Predictions of a model fitted to DFT for possibly hypothetical materials

With ML-r2SCAN, we obtain for a single strontium impurity atom in cubic W (space group Pm-3n) a heat of solution from its element of 6.52 eV.
With ML-r²SCAN, from the Fermi surface, we obtain for orthorhombic Si2B3Mo7As2 (space group Cmm2) a mean plasma frequency of 3.26 eV.
Calculations on rhombohedral Ga7Te10 (space group R32) with ML-r²SCAN+rVV10, quasi-harmonic to first order yield a mean linear thermal expansion at 300 K by r2SCAN of 9.5 10⁻⁶/K.
Calculations on Al replacing Si in cubic SiC (space group F-43m) with ML-HSE06 (remark: further charges may be stable) yield a transition level above valence band (0/-1) of 0.17 eV.